Approximate values from a learned model for possibly hypothetical materials (not calculations).

MnPbS$_{4}$Y [Pc, no. 7] / ML-r2SCAN+rVV10 / electron effective mass 1.1 m_e
CuGeSe$_{3}$Tl(100) surface [P42$_{1}$2, no. 90] / ML-r2SCAN meta-GGA / IP 5.1 eV